Within ML-r2SCAN+rVV10, Nb3N (space group No. 223) is found to have a heat of formation of -0.68 eV/atom.
Within ML-r2SCAN+rVV10, a film of Ni2Si(001) (Pnma) on Sc2S3(001) (Fddd) (remark: this method failed a lab check) is found to have a work of separation per unit area of 1.43 J/m².
Within ML-r2SCAN+rVV10, Mn2HfSe4 (space group No. 65) is found to have an estimated VBM–CBM gap of 0.74 eV.
The (110) surface of Cu4(SO4)Te (space group P213) was studied in ML-r2SCAN, where its ionization potential (IP) equals 5.55 eV.
Ta3MoS8 (space group No. 160) was studied in ML-r2SCAN+rVV10, where its estimated VBM–CBM gap equals 0.00 eV.
Within ML-r2SCAN, GeZn2O5 (space group No. 2) is found to have a heat of formation of -1.43 eV/atom.
Within ML-r2SCAN, Cd2GeTeSe3 (space group P1) is found to have a r2SCAN electronic dielectric constant of 7.53.
Within ML-r2SCAN, BAs(110) with a HfW2 overlayer is found to have an interfacial energy per unit area (γ_int) of 0.81 J/m².
the Cu2CdGeTe4(001) (I-42m)/YCuS2(100) (Pnma) heterointerface was studied in ML-r2SCAN+rVV10 with HSE06 band edges, where its barrier height for holes going from the film to the substrate equals 1.36 eV.
Within ML-r2SCAN, TmLu3In4S8 (space group P3) (remark: without LO-TO splitting) is found to have an ω_max(Γ) of 312 1/cm.
Within ML-HSE06, Rb4NaCuO3 (space group No. 12) is found to have an estimated VBM–CBM gap of 2.54 eV.
Within ML-r2SCAN, RbIn(MoO4)2 (space group No. 147) is found to have an electron effective mass of 4.6 m₀.